# Surrogate-model predictions for possibly hypothetical materials

When I4/mmm Ca2ZnN2(001) covered by P6_3/mmc MoS2(0001) is calculated with ML-r2SCAN+rVV10 with HSE06 band edges, the valence-band edge of MoS2 above that of Ca2ZnN2 is -0.76 eV.
We ran ML-r2SCAN+rVV10 with HSE06 band edges on I4_1/a HfGeO4(001) covered by F-43m ZnS(110) and found that its valence-band edge of ZnS above that of HfGeO4 is 2.58 eV.
When Fm-3m NaBr(100) covered by R-3c AlF3(10-14) is calculated with ML-r2SCAN+rVV10 with HSE06 band edges, the valence-band edge of AlF3 above that of NaBr is -5.07 eV.
We ran ML-r2SCAN+rVV10 with HSE06 band edges on Pm-3m SrTiO3(110) covered by R-3c Cr2O3(0001) and found that its valence-band edge of Cr2O3 above that of SrTiO3 is 0.74 eV.
When P6_3/mmc CuScO2(11-20) covered by P-3m1 ZrS2(0001) is calculated with ML-r2SCAN+rVV10 with HSE06 band edges, the valence-band edge of ZrS2 above that of CuScO2 is -0.74 eV.
When Ia-3 Sc2O3(110) on P42/mnm SnO2(100), fit 2 is calculated with ML-r2SCAN+rVV10 with HSE06 band edges, the valence-band edge of Sc2O3 above that of SnO2 is 0.59 eV.
We ran ML-r2SCAN+rVV10 with HSE06 band edges on P-4m2 AlInP2(112) [zincblende (110)] covered by F-43m YPtSb(110) and found that its valence-band edge of YPtSb above that of AlInP2 is 1.39 eV.
When P-3m1 HfSe2(0001) on I-42d ZnGeAs2(110) is calculated with ML-r2SCAN+rVV10 with HSE06 band edges, the valence-band edge of HfSe2 above that of ZnGeAs2 is -0.64 eV.